Estimates from a network trained on simulations for known or invented materials (not first-principles results)

When orthorhombic Mg14NiCaO16 in Pmmm is calculated with ML-r2SCAN+U, the ω_LO,max at Γ is 703 1/cm.

We ran ML-r2SCAN with spin–orbit coupling on triclinic C12H9Br2IGa2Mo in P-1 and found that its r2SCAN band gap with spin-orbit coupling is 1.34 eV.

When trigonal BaAsCrO6 in P-31c is calculated with ML-r2SCAN, the T_Debye is 422 K.

We ran ML-r2SCAN on cubic Li2VAu in Fm-3m and found that its N(E_F) is 0.334 per eV per atom.